| compound | system | theory | WF [eV] |
|---|---|---|---|
| Ti₂SiC MAX phase | (0001) face | ML-r2SCAN | 4.82 |